Properties predicted by machine learning for known or invented materials (not calculations).

## Cu(111) on BaSO4(100) (baryte structure)
ML-r²SCAN+rVV10 with HSE06 band edges results
E_c − E_F at the interface: 3.33 eV